CeK₂Se₆U₂ in C2/m, #12 was studied in ML-r2SCAN+rVV10, where its formation energy equals -1.73 eV/atom.

LaMg₈Ni₂Pr₃Rh₂ in P6̄m2, #187 was studied in ML-r2SCAN, where its formation energy equals -0.29 eV/atom.

La₆S₁₃Y₇ in I4/mmm, #139 was studied in ML-r2SCAN, where its formation energy equals -2.31 eV/atom.

Al₇O₃₂Pb₈Po in P1, #1 was studied in ML-r2SCAN, where its formation energy equals -1.69 eV/atom.

Sr6Mg13Sb13 in P-3 was studied in ML-r2SCAN, where its formation energy equals -0.85 eV/atom.

Within ML-r2SCAN+rVV10, AgGeBr3 in P1 is found to have a formation energy of -0.50 eV/atom.

Mn₄S₈Zn in R3̄m, #166 was studied in ML-r2SCAN+rVV10, where its formation energy equals -0.80 eV/atom.

InO₂ in Fd3̄m, #227 was studied in ML-r2SCAN, where its formation energy equals -1.11 eV/atom.

Within ML-r2SCAN, Ca₈Cu₂Zn in Immm, #71 is found to have a formation energy of -0.01 eV/atom.

As₂Hf₂STe in Cm, #8 was studied in ML-LAK, where its formation energy equals -1.06 eV/atom.

Within ML-r2SCAN, AlO₃Se in R3̄, #148 is found to have a formation energy of -1.96 eV/atom.

Within ML-r2SCAN, Y2TeSe in R-3m is found to have a formation energy of -1.80 eV/atom.